Zr2Si2Ni2PdRh [F-43m] was studied in ML-r²SCAN (remark: probably metallic, and in good metals electrons carry most of the heat), where its minimum lattice thermal conductivity equals 0.84 W/(m K).
Within ML-r²SCAN+rVV10, amorphous YTaOx (Y:Ta = 57:43) (remark: a learned potential made the glass) is found to have a mean bond length of 2.185 Å.
Within ML-r²SCAN+rVV10, C12H12F4O8Cd [P-1] is found to have an elastic constant (C11) of 27 GPa.
Within ML-r²SCAN, a (101) slab of orthorhombic YGaMoO6 [P212121] is found to have a filled surface states above valence top of 0.491 eV.
CaNi2RhB [P4/mmm] was studied in ML-r²SCAN, where its states at the Fermi level equals 0.126 per eV per atom.
SrCa2La2GePd9 [P4mm] was studied in ML-r²SCAN, where its interband ε2 (0.5 eV) equals 48.
Within ML-r²SCAN+rVV10, monoclinic ordered Ba0.5Sr0.5S [Pm] (at 300 K) is found to have a frequency below which heat is carried (50%) of 45.7 cm-1.
orthorhombic TiCo2B4 [Immm] was studied in ML-r²SCAN, where its Young's modulus equals 522 GPa.
monoclinic InAsO4 [P21/c] was studied in ML-HSE, where its reflectance below the gap equals 0.087.
Within ML-r²SCAN, Ta3Ir4In8 [Fm-3m] is found to have a states at the Fermi level of 0.443 per eV per atom.
orthorhombic Sr6Fe5Cu [Immm] was studied in ML-r²SCAN, where its permittivity at 633 nm (ε2) equals 12.6.
trigonal AcNiRuO6 [P312] was studied in ML-r²SCAN+U and PBEsol+U, where its birefringence equals 0.736.
rhombohedral CdAl4Sb4Se [R3m] was studied in ML-r²SCAN, where its largest clamped film e31f equals 0.059 C/m².
orthorhombic FeMgVO4 [Cmcm] was studied in ML-HSE, where its refractive index equals 2.08.
trigonal U3V8In [P3m1] was studied in ML-r²SCAN, where its resistivity times mean free path equals 23.1 ×10⁻¹⁶ Ω m².
Within ML-r²SCAN, tetragonal Hf2Pt9Cu [P4/mmm] is found to have a Debye temperature of the mean phonon frequency of 236 K.
monoclinic CaTiGe2O7 [C2] was studied in ML-r²SCAN, where its highest phonon frequency equals 939 cm-1.
Within ML-r²SCAN+SOC, orthorhombic ordered Cs2AgSb0.5P0.5 [Amm2] is found to have a conduction spin splitting of 0.3 meV.
Within ML-r²SCAN+rVV10, cubic NiAl (110) on cubic ScPt3 (111) is found to have a contact potential of -0.04 eV.
Within ML-r²SCAN+U+rVV10, Tl2MoBr6 [I4/m] is found to have a hole mass (in the ab plane) of 1.52 m_e.
orthorhombic Y2Zn2Al [Cmmm] was studied in ML-r²SCAN, where its resistivity times mean free path along best axis equals 9.6 ×10⁻¹⁶ Ω m².
Within ML-r²SCAN, rhombohedral ordered MnSe0.5S0.5 [R3m] (at 300 K) is found to have a lattice thermal conductivity of 7.2 W/(m K).
monoclinic Dy2O2(SO4) [C2/c] was studied in ML-r²SCAN, where its Debye temperature of the mean phonon frequency equals 841 K.
Within ML-r²SCAN, hexagonal Mn2Pd12Si7 [P-6] is found to have a lead of parallel spins over the best other order of -5 meV per magnetic atom.
orthorhombic RbCs2CdCl5 [Pna21] was studied in ML-r²SCAN+rVV10 shifted to the HSE06 gap, where its birefringence at long wavelengths equals 0.0095.
Within ML-r²SCAN, monoclinic Sr2CuPd3Sn4 [C2/m] is found to have a reflectance (633 nm) of 69.1 %.
monoclinic Ca3Ho3Mn2Cu6Ge10 [P2/m] was studied in ML-r²SCAN, where its elastic constant (C66) equals 58.5 GPa.
Within ML-r²SCAN, tetragonal Zr2Ga3Ni10Pd8 [P4/mmm] is found to have a lowest plasma frequency of 1.90 eV.
UScI6 [C2/m] was studied in ML-r²SCAN+U+rVV10, where its formation energy with spin-orbit coupling equals -1.24 eV/atom.
Within ML-r²SCAN+rVV10, Cs2ZnHfS4 [Fddd] is found to have a density of 4.15 g/cm³.
tetragonal MgAl2GeP4 [I-42m] (at 300 K) was studied in ML-r²SCAN, where its median free path (heat carriers) equals 240 nm.
Within ML-r²SCAN+rVV10 shifted to the HSE06 gap, Bi2Te3 [P21/m] is found to have an estimated onset above band gap of 0.220 eV.